| Formula | Symmetry | Method | Remark | Result |
|---|---|---|---|---|
| SrPd2Sn (10-12) | P63/mmc | ML-r²SCAN | - | surface formation energy 0.9 J/m^2 |
| Pd5AuP | P4/mmm | ML-r²SCAN | - | incompressibility 176 GPa |
| La2AuZn4Al3 | P-4m2 | ML-r²SCAN | - | modulus of elasticity in shear 42 GPa |
| NaCl(110) [Fm-3m]/Ca3SnO(110) [Pm-3m] heterostructure | - | ML-r2SCAN+rVV10 with HSE06 band edges | - | Ev(NaCl) - Ev(Ca3SnO) -6.2 eV |
| Y3Ge4(001) [Cmcm]/InVO4(011) [Cmcm] interface | - | ML-r2SCAN+rVV10 | this method failed a lab check | work of separation 1.9 J/m^2 |
| Tb11Ag4Mg9 | Cmmm | ML-r²SCAN | - | Drude plasma energy ħΩ_p 2.4 eV |
| Mg2Si(111) [Fm-3m]/Sb2Se3(100) [Pnma] heterostructure | - | ML-r2SCAN+rVV10 with HSE06 band edges | - | Ev(Mg2Si) - Ev(Sb2Se3) 1.1 eV |
| Ge3Sc4 | P63/m | ML-r²SCAN | - | ε(0) 29 |